Estimated by a model fitted to DFT

Compound	System	Method	Defect-pair binding energy for As_Hf(+1) + Y_Hf(0) → As_Hf–Y_Hf(+1) [eV]
baddeleyite-type HfO2	As on Hf's site next to Y on Hf's site	ML-estimated HSE06	0.54